β-Ga1.25Al0.75O3/β-AlGaO3 heterojunction, coherently strained to (010)-oriented β-Al0.25Ga1.75O3; an ML model of a dielectric-dependent hybrid+SOC (remark: this method failed a lab check); band offset VBM(β-Al0.75Ga1.25O3) − VBM(β-AlGaO3) 0.03 eV
Nb3WMn8 (space group P3m1, trigonal); ML-DFT-r2SCAN; modulus of elasticity in shear 103 GPa